| formula | theory | remark | work of separation [J m⁻²] |
|---|---|---|---|
| Rb₂S(111)/Tl(0001) | ML-r2SCAN+rVV10 | this method failed a lab check | 0.34 |
| R-3m Sb2Te3(0001) on Pmc21 AlGaN2(010) [wurtzite (10-10)] | ML-r2SCAN+rVV10 | this method failed a lab check | 0.48 |
| LaYO₃(100)/AlAs(110) | ML-r2SCAN+rVV10 | this method failed a lab check | 1.86 |
| Im-3m Nb(100) on P213 RhSi(100) | ML-r2SCAN+rVV10 | this method failed a lab check | 4.02 |
| Pm-3m LaPb3(100) on F-43m GaP(110) | ML-r2SCAN+rVV10 | this method failed a lab check | 1.17 |
| CuAlSe₂(101)/TiSi(001) | ML-r2SCAN+rVV10 | this method failed a lab check | 1.30 |
| Nb₃B₄(001)/SrTiO₃(110), coincidence cell 3 | ML-r2SCAN+rVV10 | this method failed a lab check | 2.24 |
| ScPtSb(110)/Cu₃TaSe₄(110) | ML-r2SCAN+rVV10 | this method failed a lab check | 1.16 |
| GaSe(0001) (P6₃/mmc)/SrTiO₃(110) | ML-r2SCAN+rVV10 | this method failed a lab check | 0.28 |
| MgGeAs₂(001)/hexagonal CdSe(10-10) | ML-r2SCAN+rVV10 | this method failed a lab check | 0.84 |
| R-3m BaTiF6(10-10) on I-42d CuGaSe2(103) | ML-r2SCAN+rVV10 | this method failed a lab check | 0.30 |
| NaBiO₃(0001)/SrO(100) | ML-r2SCAN+rVV10 | this method failed a lab check | 0.62 |